Surrogate-model predictions

With estimated r2SCAN+rVV10, we obtain for Mg(0001) [P6_3/mmc] on Ba3P2O8(01-15) [R-3m] (remark: this method failed a lab check: work of separation) an ideal work of separation of 0.72 J/m².

Calculations on I4/mmm Pt2Si(101) on Fd-3m HfW2(111) with estimated r2SCAN+rVV10 yield an ideal work of separation of 4.36 J/m².

Calculations on MoTe2(0001) [P6_3/mmc] on GaN(0001)A [P6_3mc] with estimated r2SCAN+rVV10 yield an ideal work of separation of 0.7 J/m².

With estimated r2SCAN+rVV10, we obtain for Ni(100) [Fm-3m] on Ni3Sn4(100) [C2/m] an ideal work of separation of 3.44 J/m².

With estimated r2SCAN+rVV10, we obtain for CuTe(001) [Pmmn] on YPO4(110) [I4_1/amd] (remark: this method failed a lab check: work of separation) an ideal work of separation of 0.24 J/m².

Calculations on PdHg(110) [P4/mmm] on Ti2N(111) [P4_2/mnm] with estimated r2SCAN+rVV10 yield an ideal work of separation of 3.02 J/m².

Calculations on the TaN-terminated Ta2N(10−11)–Pb(111) interface with estimated r2SCAN+rVV10 (remark: this method has passed no lab check, and failed one on pairs that react) yield an ideal work of separation of 1.55 J/m².

With estimated r2SCAN+rVV10, we obtain for HfZrO4(001) [P-1] [baddeleyite (001)] on MgS(100) [Fm-3m] an ideal work of separation of 1.79 J/m².